Estimates, from a fitted model

# ML-estimated energy of formation [eV atom⁻¹]; ML-estimated thermal conductivity [W m⁻¹ K⁻¹]; ML-estimated Debye temperature Θ_D [kelvin]; ML-estimated mean atomic volume [Å³]; ML-estimated bulk modulus [GPa]
Li2N | -0.51 9.5 689 9.46 51
Tl3NaS2 | -0.55 0.68 129 26.8 20
Tl3IF4 | -1.58 0.56 122 22.2 25
CaZnC2O6 | -2.10 3.11 513 10.60 100
Zn2SrF6 | -3.17 2.60 348 13.81 69
NP [F-43m] | -0.01 57 642 12.47 100
GaF5 | -1.93 2.82 310 13.07 19
NdAlS3 | -1.88 1.41 355 20.3 90